Machine-learning estimates, not calculations

formula & system & functional & remark & ε(+1/0) referenced to the valence band edge [eV] \\
\hline
baddeleyite-type HfO2 & Nb_Hf substitution next to substitutional niobium on the hafnium sublattice & ML-HSE06 & shallow levels aren't counted & 3.73 \\